Surrogate-model predictions for materials that may not exist.

- triclinic CuMgP2O7 [P-1], T/K = 300: ML-r2SCAN percent of lattice heat conduction due to interband phonon tunneling 8
- triclinic C11H16BrFNOPt [P-1]: ML-r2SCAN+rVV10 splitting of the top two valence bands 0.12 eV
- tetragonal Hf4RhIn [I422]: ML-r2SCAN second-order elastic constant C66 40 GPa
- hexagonal CaMn2Al8Zn2InCo4 [P-6m2]: ML-r2SCAN resistivity–mean free path product along the worst axis 53 ×10⁻¹⁶ Ω m²